Calculated results with some random noise added

At the approximate HSE06 level, Ta in place of one Hf atom beside a C atom occupying an O site in polar orthorhombic HfO2 shows a binding energy of the pair in charge state -3 of 0.1 eV.

At the approximate HSE06 level, a N atom occupying an As site paired with a Se atom occupying an As site in zinc-blende GaAs (remark: the host may rearrange around N_As–Se_As(-1)) shows an energy lowering upon pairing, N_As(0) + Se_As(+1) + 2 e⁻ → N_As–Se_As(-1) of 0.05 eV.

At the approximate HSE06 level, a complex of C in place of one O atom and Fe in place of one Ga atom in monoclinic Ga2O3 shows a binding energy (positive if they attract) (C_O(+3) + Fe_Ga(0) → C_O–Fe_Ga(+3)) of 0.5 eV.

At the approximate HSE06 level, S at a site normally held by O and Li at an interstitial site on neighbouring sites in alpha-quartz SiO2 in P3221 (remark: the host may rearrange around S_O–Li_i(0)) shows a binding energy for all-neutral constituents of -0.36 eV.

According to approximate HSE06, the Ge_Si-O_C pair in 4H-SiC in P63mc has a binding energy of the pair in charge state 0 of 0.53 eV.

According to approximate HSE06, the C_Al-Ga_Al pair in alpha-Al2O3 in R-3c (remark: C_Al–Ga_Al(-4) has rearranged away from the named sites; the host may rearrange around C_Al–Ga_Al(-4); C_Al–Ga_Al(-4) may not be converged; the host may rearrange around C_Al(-3)) has a reaction energy gain for C_Al(-3) + Ga_Al(-1) → C_Al–Ga_Al(-4) of 2.25 eV.

At the approximate HSE06 level, the Pt_Si-Zn_Si pair in diamond cubic Si shows a binding energy (positive if they attract) (between neutral defects) of 1.79 eV.

According to approximate HSE06, Ti in place of one Hf atom next to Y on the Hf site in HfZrO4 in Pc (an ordered alloy) has an energy lowering upon pairing, Ti_Hf(-2) + Y_Hf(-1) → Ti_Hf–Y_Hf(-3) of -0.05 eV.

At the approximate HSE06 level, a Li_Ga substitution beside substitutional C on the N sublattice in wurtzite GaN (remark: C_N–Li_Ga can rearrange into a lower defect) shows a defect-pair binding energy for C_N(-1) + Li_Ga(-1) → C_N–Li_Ga(-2) of 0.13 eV.

At the approximate HSE06 level, the 1NN complex of Si on the Ge sublattice with the H interstitial in diamond-cubic Ge shows a charge-neutral pair binding energy of -0.39 eV.

At the approximate HSE06 level, the Al_Ga-V_O complex in InGaZnO4 in P2/m (an ordered alloy) shows a binding energy for all-neutral constituents of 0.2 eV.

According to approximate HSE06, a complex of substitutional Al on the Si sublattice and a missing N atom in sinoite (Si2N2O) (remark: Al_Si–v_N(+2) can rearrange into a lower defect; Al_Si–v_N can rearrange into a lower defect; v_N(+3) can rearrange into a lower defect; v_N can rearrange into a lower defect) has a fixed-charge binding energy for Al_Si(-1) + v_N(+3) → Al_Si–v_N(+2) of 2.84 eV.

At the approximate HSE06 level, S occupying one As site paired with one S atom in place of a host As atom at nearest-neighbour distance in In0.5Ga0.5As, with In and Ga in alternate (001) planes (the real alloy is mostly random) shows a binding energy (positive if they attract) (Fermi level at the conduction band's bottom) of -0.13 eV.

According to approximate HSE06, Zn replacing an In atom beside Ti substituting for In in bixbyite In2O3 has a neutral binding energy of 2.35 eV.

According to approximate HSE06, one Zr atom in place of a host Al atom paired with a vacant Al site at nearest-neighbour distance in wurtzite AlN (remark: v_Al can rearrange into a lower defect) has a binding energy (positive if they attract) (Zr_Al(+1) + v_Al(-3) → Zr_Al–v_Al(-2)) of 2.37 eV.

According to approximate HSE06, a vacancy on the silicon site next to an oxygen interstitial in β-Si3N4 (remark: v_Si–O_i(-2) can rearrange into a lower defect; v_Si–O_i can rearrange into a lower defect; v_Si can rearrange into a lower defect) has a binding energy (positive if they attract) (v_Si(-2) + O_i(0) → v_Si–O_i(-2)) of 1.67 eV.

According to approximate HSE06, a hydrogen atom at an interstitial site beside a chlorine atom occupying a sulfur site in 2H-MoS2 in P63/mmc has a complex binding energy with E_F at the valence band's top of -0.57 eV.

At the approximate HSE06 level, a vacancy on the Sr sublattice with substitutional F on the O site as its nearest neighbour in tetragonal SrTiO3 (remark: sensitive to the host's soft mode; the perfect host can distort, which the reference lacks; the host may rearrange around F_O–v_Sr(+2); a lower state of F_O–v_Sr(+2) may be missing; the host may rearrange around v_Sr(0)) shows an energy lowering upon pairing, F_O(+1) + v_Sr(0) + h⁺ → F_O–v_Sr(+2) of 0.73 eV.